Estimated by a model fitted to DFT

LaPd₃(100) (Pm3̄m) deposited on Sr₂Nb₂O₇(010) (Cmc2₁); ML-r2SCAN+rVV10 (remark: this method failed a lab check: work of separation); work of separation 1.2 J/m²
HoTe(100) (Fm3̄m) deposited on Zr₉S₂(001) (I4₁/amd); ML-r2SCAN+rVV10; work of separation 1.84 J/m²
MoO₂(010) (P2₁/c) deposited on NiS(101̄1) (R3m); ML-r2SCAN+rVV10; work of separation 1.57 J/m²
P63/mmc C(0001) on C2/m NbSb2(20-1); ML-r2SCAN+rVV10; work of separation 0.38 J/m²
Li₂Te(111) (Fm3̄m) deposited on Sr₂PdO₃(101) (Immm); ML-r2SCAN+rVV10; work of separation 1.11 J/m²
Ag(110) (Fm3̄m) deposited on InS(100) (Pnnm); ML-r2SCAN+rVV10 (remark: this method failed a lab check: work of separation); work of separation 0.64 J/m²
Ni(111) (Fm3̄m) deposited on TlAlF₄(001) (P4/mmm); ML-r2SCAN+rVV10 (remark: this method failed a lab check: work of separation); work of separation 0.61 J/m²
Pm-3m ErMg(110) on I41/a CaZnF4(001); ML-r2SCAN+rVV10 (remark: this method failed a lab check: work of separation); work of separation 2.36 J/m²
NbAs₂(201̄) (C2/m) deposited on Pt(100) (Fm3̄m); ML-r2SCAN+rVV10; work of separation 3.56 J/m²
CoAl(110) in contact with B-terminated MgB₂(0001) (aluminium diboride type); ML-r2SCAN+rVV10 (remark: this method has passed no lab check, and failed one on pairs that react); work of separation 4.77 J/m²
Pr(0001) (P6₃/mmc) deposited on TiO₂(100) (P4₂/mnm); ML-r2SCAN+rVV10 (remark: this method failed a lab check: work of separation); work of separation 1.91 J/m²
Ta₅Ge₃(101) (I4/mcm) deposited on Ni(100) (Fm3̄m); ML-r2SCAN+rVV10; work of separation 4.47 J/m²
Fm-3m Th(100) on I4/mcm Cr5B3(101); ML-r2SCAN+rVV10; work of separation 4.05 J/m²
Sc(0001) in contact with Y-terminated YB₂(112̄1) (aluminium diboride type); ML-r2SCAN+rVV10 (remark: this method has passed no lab check, and failed one on pairs that react); work of separation 2.07 J/m²
Pd₇Se₂(101̄) (P2₁/c) deposited on GeS(001) (Pnma); ML-r2SCAN+rVV10 (remark: this method failed a lab check: work of separation); work of separation 1.42 J/m²
Mo(111) (Im3̄m) deposited on NdHg(110) (Pm3̄m); ML-r2SCAN+rVV10; work of separation 3 J/m²